ML estimates for possibly hypothetical materials (not calculations).

Q: What does ML-r²SCAN+rVV10 with HSE06 band edges give for monolayer antimonene on Pb(110) (remark: this method failed a lab check)?
A: The n-SBH is 0.64 eV.

Q: What does ML-r²SCAN+U give for CGeLuRu₂ (space group Cmcm)?
A: The formation energy per atom is -0.54 eV atom⁻¹.

Q: What does ML-r²SCAN give for BCo₃MnY(0001) (space group P6/mmm)?
A: The vacuum work function is 3.36 eV.

Q: What does ML-r²SCAN+rVV10 give for ML SnS₂ on a Sn(101) electrode?
A: The unrelaxed W_sep is 0.53 J m⁻².

Q: What does ML-r²SCAN give for largely disordered PbRu/amorphous ZrO₂, interfacial oxygen 4.5 nm⁻² (remark: a learned potential made the glass)?
A: The rigid work of separation is 2.04 J m⁻².

Task: estimate the ML-r²SCAN+D3 result for non-crystalline Ga–Sb–Se (13 at.% Ga, 24 at.% Sb and 63 at.% Se) (remark: a learned potential made the glass).
Answer: formation energy -0.30 eV atom⁻¹

Task: estimate the ML-r²SCAN with HSE06 band edges result for Zr₅Ge₃ on top of Si(111) (remark: this method failed a lab check).
Answer: n-SBH 0.35 eV

Task: estimate the ML-r²SCAN result for amorphous Ga31Si4Se65 (remark: a learned potential made the glass).
Answer: static dielectric constant 10.5